# Machine-learning estimates for known or invented materials

ML-HSE06 hybrid DFT gives interstitial phosphorus in orthorhombic CsGaP₂ in Cmme, no. 67 (remark: further charges may be stable) an E(1+/0) - E_VBM of 0.48 eV.
ML-r²SCAN+rVV10 with HSE06 band edges predicts that Zr-ended CaZrO₃(010) covered by Hf(0001) has a barrier height Φ_Bn of 1.33 eV.
ML-r²SCAN+rVV10 predicts that amorphous Hf57Y43 oxide (remark: a learned potential made the glass) has a tensile modulus of 133 GPa.
ML-r²SCAN+rVV10 predicts that the (131) surface of orthorhombic Sc₄As₃Se in Cmmm, no. 65 has a γ_surf of 0.86 J/m².
ML-DD-RSH-CAM gives bismuth at the phosphorus position in monoclinic SrCa₄P₈ in C2/m, no. 12 (remark: further charges may be stable) an acceptor ionization energy (0/1-) of 1.82 eV.
ML-r²SCAN+D3 predicts that a-Ge₃₉Sb₁₃S₄₈ (remark: a learned potential made the glass) has a formation energy of -0.14 eV atom⁻¹.
ML-HSE06 hybrid DFT gives FeGaS2Cl in P-3m1 a predicted band gap of 2.39 eV.
ML-DFT (PBEsol) predicts that cubic Cu₃PaTe₄ in P4̄3m, no. 215 has an incompressibility of 35.5 GPa.